Predictions of a model fitted to DFT for known or invented materials (not calculations)

ML-r2SCAN run on tantalum containing dissolved nickel at 750 kelvin finished: free energy of segregation to grain boundaries = -1.31 eV
ML-r2SCAN run on gold containing dissolved oxygen at 750 kelvin finished: free energy of segregation to grain boundaries = -0.35 eV
ML-r2SCAN run on Cr in Rh at 600 K finished: free energy of segregation to grain boundaries = -0.11 eV
ML-r2SCAN run on Hg in Co at 800 K finished: free energy of segregation to grain boundaries = -0.70 eV
ML-r2SCAN run on iridium containing dissolved calcium at 650 kelvin finished: free energy of segregation to grain boundaries = -1.49 eV
ML-r2SCAN run on P dissolved in Co (hcp) at 700 K finished: free energy of segregation to grain boundaries = -0.78 eV
ML-r2SCAN run on ruthenium containing dissolved selenium at 500 kelvin finished: free energy of segregation to grain boundaries = -1.25 eV
ML-r2SCAN run on molybdenum containing dissolved sodium at 700 kelvin finished: free energy of segregation to grain boundaries = -1.13 eV
ML-r2SCAN run on aluminum containing dissolved iridium at 750 kelvin finished: free energy of segregation to grain boundaries = -0.62 eV
ML-r2SCAN run on I in Cu at 400 K finished: free energy of segregation to grain boundaries = -1.32 eV
ML-r2SCAN run on molybdenum containing dissolved scandium at 750 kelvin finished: free energy of segregation to grain boundaries = -0.49 eV
ML-r2SCAN run on tungsten containing dissolved chlorine at 500 kelvin finished: free energy of segregation to grain boundaries = -2.81 eV
ML-r2SCAN run on titanium containing dissolved oxygen at 900 kelvin finished: free energy of segregation to grain boundaries = -0.07 eV
ML-r2SCAN run on P dissolved in Co (hcp) at 600 K finished: free energy of segregation to grain boundaries = -0.79 eV
ML-r2SCAN run on Zr in Ti at 650 K finished: free energy of segregation to grain boundaries = -0.16 eV
ML-r2SCAN run on Te in Al at 850 K finished: free energy of segregation to grain boundaries = -1.07 eV
ML-r2SCAN run on nickel containing dissolved gold at 550 kelvin finished: free energy of segregation to grain boundaries = -0.61 eV
ML-r2SCAN run on gold containing dissolved lithium at 700 kelvin finished: free energy of segregation to grain boundaries = -0.08 eV
ML-r2SCAN run on tantalum containing dissolved selenium at 750 kelvin finished: free energy of segregation to grain boundaries = -1.66 eV
ML-r2SCAN run on copper containing dissolved sulfur at 500 kelvin finished: free energy of segregation to grain boundaries = -1.00 eV
ML-r2SCAN run on Tc in Ag at 650 K finished: free energy of segregation to grain boundaries = -0.03 eV
ML-r2SCAN run on ruthenium containing dissolved barium at 800 kelvin finished: free energy of segregation to grain boundaries = -1.89 eV
ML-r2SCAN run on platinum containing dissolved technetium at 600 kelvin finished: free energy of segregation to grain boundaries = 0.01 eV
ML-r2SCAN run on titanium containing dissolved bromine at 600 kelvin finished: free energy of segregation to grain boundaries = -0.54 eV